# ML estimates for materials that may not exist (not simulated directly)

[ML-r2SCAN meta-GGA] Si0.58Nb0.32Al0.1O2.11 glass (remark: a learned potential made the glass): total dielectric constant (electronic + ionic) = 6.92
[ML-r2SCAN meta-GGA] amorphous SiO2/HfO2 interface modified by an oxide layer of 50 at.% Pb and 50 at.% Mg on a cation basis (remark: a learned potential made the glass; this method failed a lab check; the HfO2 is largely crystalline): Vth change = -0.696 V
[an ML model of a learned potential] amorphous As17Sb35S30Se18: mass density ρm = 4.53 g cm⁻³
[ML-r2SCAN meta-GGA] LaCu3Sn2 in Cmmm: rigidity modulus = 43.6 GPa
[ML-r2SCAN+U] Nb3VN6O24 in No. 1: bulk modulus B0 = 26.6 GPa
[ML-r2SCAN meta-GGA] Mn3Sr2Sb2O2(103) slab in No. 139: electron work function = 3.16 eV
[ML-r2SCAN+rVV10] N12O12Si76 glass (mass density 2.374 g cm⁻³) (remark: a learned potential made the glass): ΔE_form = -0.48 eV atom⁻¹
[ML-RPBE] PdCu2Zn4AlSr4(112) slab in No. 123: O adsorption energy (RPBE) = -1.82 eV
[ML-r2SCAN meta-GGA] InMoF6 in No. 148: ΔEf = -2.76 eV atom⁻¹
[ML-r2SCAN+rVV10] Mg3Se2S in No. 71, at 300 K: lattice thermal conductivity κl in the absence of isotopic disorder = 6.6 W m⁻¹ K⁻¹
[ML-r2SCAN meta-GGA] TaAlO4 in No. 109: predicted band gap = 3.12 eV
[ML-r2SCAN+rVV10 with HSE06 band edges] PdTe(10-10)/KLaO2(0001) (remark: this method failed a lab check): Schottky barrier height for electrons = 4.40 eV